- Fddd SrN6(001) on F-43m InP(110), fit 2: ML-r2SCAN+rVV10 with HSE06 band edges VBM of the film relative to the substrate -2.01 eV
- La5Pb2As(201) surface (Pbam, #55): ML-r2SCAN+rVV10 vacuum work function 3.13 eV